At the ML-r²SCAN with HSE06 band edges level, N on O's site in NaBeAsO4 (space group R3) (in the growth that favours it most) (remark: further charges may be stable) shows a formation energy with Fermi level in mid gap of 3.75 eV.
At the ML model of the study of a defect (r²SCAN, against HSE06's band edges) level, barium substituting for gallium (Ba_Ga) in GaAlSb₂ (space group R3m, #160) (remark: further charges may be stable) shows a defect's formation energy in mid-gap, under the growth that favours it of 3.06 eV.